Properties predicted by machine learning for possibly hypothetical materials (not calculations)

According to ML-DD-RSH-CAM, In$_\text{Cd}$ in Mg$_{2}$HgCdSe$_{4}$ (space group I-42m, #121) (remark: further charges may be stable) has a (+1/0) CTL above the VBM of 2.57 eV.
According to ML-HSE06 hybrid DFT, Pm$_\text{Sn}$ in Mg$_{2}$SnSiAs$_{4}$ (space group I-4, #82) (remark: further charges may be stable; 4f levels left out) has a (+1/0) CTL above the VBM of 0.19 eV.
According to ML-HSE06 hybrid DFT, V$_\text{O}$ in Ca$_{2}$ScGaO$_{5}$ (space group Ima2, #46) (remark: further charges may be stable) has a (+1/0) CTL above the VBM of 4.09 eV.
At the ML-HSE06 hybrid DFT level, H$_\text{i}$ in LiInMo$_{3}$O$_{8}$ (space group P3m1, #156) (remark: further charges may be stable) shows a (+1/0) CTL above the VBM of 1.42 eV.
At the ML-HSE06 hybrid DFT level, V$_\text{Ga}$ in GaTaO$_{4}$ (space group Pbcn, #60) (remark: further charges may be stable) shows a (+1/0) CTL above the VBM of 1.20 eV.
According to ML-r²SCAN with HSE06 band edges, Cl$_\text{O}$ in Lu$_{3}$ScO$_{6}$ (space group R-3, #148) (remark: further charges may be stable) has a (+1/0) CTL above the VBM of 5.09 eV.
At the ML-HSE06 hybrid DFT level, V$_\text{Hf}$ in Hf$_{4}$ZrP$_{2}$H$_{2}$O$_{14}$ (space group P-1, #2) (remark: further charges may be stable) shows a (+1/0) CTL above the VBM of 1.26 eV.
According to ML-r²SCAN with HSE06 band edges, As$_\text{Sn}$ in Sn$_{5}$Si$_{11}$ (space group Cm, #8) (remark: further charges may be stable) has a (+1/0) CTL above the VBM of 0.82 eV.
According to ML-r²SCAN with HSE06 band edges, F$_\text{i}$ in Sr$_{3}$HfF$_{10}$ (space group Cmcm, #63) (remark: further charges may be stable) has a (+1/0) CTL above the VBM of 0.86 eV.
According to ML-HSE06 hybrid DFT, Hf vacancy in Hf3TiO8 (space group P-1) (remark: further charges may be stable) has a (+1/0) CTL above the VBM of 1.08 eV.
At the ML-HSE06 hybrid DFT level, the point defect Vac$_{Cl}$ in aluminum chloride (space group R$\bar{3}$c) (remark: further charges may be stable) shows a (+1/0) CTL above the VBM of 4.21 eV.
According to ML-HSE06 hybrid DFT, V$_\text{Ga}$ in Ag$_{2}$Ga$_{2}$Se$_{3}$O (space group C2, #5) (remark: further charges may be stable) has a (+1/0) CTL above the VBM of 0.47 eV.
According to ML-r²SCAN+rVV10 with HSE06 band edges, interstitial Mo in GeMoSe5 (space group Pc) (remark: further charges may be stable) has a (+1/0) CTL above the VBM of 0.97 eV.
According to ML-r²SCAN with HSE06 band edges, Se on P's site in Cd2GeP4 (space group Pnma) (remark: further charges may be stable) has a (+1/0) CTL above the VBM of 1.21 eV.
At the ML-r²SCAN with HSE06 band edges level, Zr on La's site in La3AgSiS7 (space group P63) (remark: further charges may be stable) shows a (+1/0) CTL above the VBM of 2.12 eV.
According to ML-DD-RSH-CAM, Si$_\text{As}$ in BaAs$_{8}$ (space group P-1, #2) (remark: further charges may be stable) has a (+1/0) CTL above the VBM of 0.12 eV.
According to ML-r²SCAN+rVV10 with HSE06 band edges, Si$_\text{Al}$ in YMgAlSe$_{4}$ (space group Imma, #74) (remark: further charges may be stable) has a (+1/0) CTL above the VBM of 1.28 eV.
At the ML-HSE06 hybrid DFT level, V$_\text{O}$ in TlYO$_{3}$ (space group Ibca, #73) (remark: further charges may be stable) shows a (+1/0) CTL above the VBM of 1.94 eV.
According to ML-r²SCAN with HSE06 band edges, Cr$_\text{Cu}$ in CuBSeS (space group Cc, #9) (remark: further charges may be stable) has a (+1/0) CTL above the VBM of 0.81 eV.
At the ML-HSE06 hybrid DFT level, Vac$_\text{O}$ in V$_{2}$Mo$_{2}$O$_{11}$ (space group Cm, #8) (remark: further charges may be stable) shows a (+1/0) CTL above the VBM of 2.70 eV.
According to ML-DD-RSH-CAM, interstitial Sr in Sr6CaMgC8O24 (space group Fddd) (remark: further charges may be stable) has a (+1/0) CTL above the VBM of 6.83 eV.
At the ML-DD-RSH-CAM level, N on S's site in Ag2SnGeS4 (space group Pmn21) (remark: further charges may be stable) shows a (+1/0) CTL above the VBM of 0.24 eV.
According to ML-HSE06 hybrid DFT, Si$_\text{Ga}$ in InGa$_{3}$N$_{4}$ (space group Cm, #8) (remark: further charges may be stable) has a (+1/0) CTL above the VBM of 2.14 eV.
According to ML-DD-RSH-CAM, Sb$_\text{Sn}$ in Ga$_{4}$SnO$_{7}$ (space group Pmn2$_{1}$, #31) (remark: further charges may be stable) has a (+1/0) CTL above the VBM of 3.79 eV.
According to ML-HSE06 hybrid DFT, Tl$_\text{i}$ in TlInSe$_{2}$ (space group I-42d, #122) (remark: further charges may be stable) has a (+1/0) CTL above the VBM of 1.62 eV.
At the ML-HSE06 hybrid DFT level, Ni$_\text{In}$ in NaInO$_{2}$ (space group R-3m, #166) (remark: further charges may be stable) shows a (+1/0) CTL above the VBM of 0.98 eV.
At the ML-HSE06 hybrid DFT level, V$_\text{N}$ in NiAl$_{3}$SiN$_{5}$ (space group P-42m, #111) (remark: further charges may be stable) shows a (+1/0) CTL above the VBM of 2.07 eV.
At the ML-HSE06 hybrid DFT level, Vac$_\text{N}$ in Zn$_{2}$VN$_{3}$ (space group Cmc2$_{1}$, #36) (remark: further charges may be stable) shows a (+1/0) CTL above the VBM of 1.67 eV.
At the ML-DD-RSH-CAM level, Nb$_\text{Si}$ in Zn$_{2}$Si$_{2}$As$_{3}$P (space group C2, #5) (remark: further charges may be stable) shows a (+1/0) CTL above the VBM of 0.41 eV.
At the ML-DD-RSH-CAM level, V$_\text{O}$ in AsTeO$_{4}$Br (space group Pnma, #62) (remark: further charges may be stable) shows a (+1/0) CTL above the VBM of 2.13 eV.
According to ML-DD-RSH-CAM, La$_\text{Ge}$ in GeSi$_{7}$C$_{8}$ (space group P6$_{3}$mc, #186) (remark: further charges may be stable) has a (+1/0) CTL above the VBM of 0.58 eV.
According to ML-DD-RSH-CAM, V$_\text{O}$ in Na$_{2}$CdO$_{2}$ (space group I4/mmm, #139) (remark: further charges may be stable) has a (+1/0) CTL above the VBM of 2.91 eV.